These calculated values have been blurred a little, so none is exact

Q: What does approximate HSE give for Ta on Hf's site next to interstitial N in monoclinic HfO2 (P21/c) (remark: Ta_Hf–N_i(-2) can rearrange into a lower defect; Ta_Hf–N_i can rearrange into a lower defect; N_i(-3) can rearrange into a lower defect; the host may rearrange around N_i(-3); N_i can rearrange into a lower defect)?
A: The binding energy (positive if they attract) (Ta_Hf(+1) + N_i(-3) → Ta_Hf–N_i(-2)) is 0.95 eV.

Q: What does approximate HSE give for a titanium atom occupying a silicon lattice site complexed with a magnesium atom occupying a silicon lattice site in 4H-carborundum?
A: The binding energy (positive if they attract) (Mg_Si(-2) + Ti_Si(0) → Mg_Si–Ti_Si(-2)) is 0.03 eV.